Approximate values from a learned model for materials that may not exist (not first-principles results)

## tetragonal CsBr2 (space group I4/mmm)
ML-r2SCAN+rVV10 results
effective mass of conduction electrons within the a–b plane: 8 m₀